Task: estimate the ML-r2SCAN+rVV10 result for K$_3$OI in P6$_3$/mmc.
Answer: electron effective mass along [001] 0.36 m0

Task: estimate the ML-r2SCAN+rVV10 result for Mg$_3$Al$_{10}$Zn$_2$Te$_{12}$Se$_8$ in I$\bar{4}$2m.
Answer: electron effective mass along [001] 0.54 m0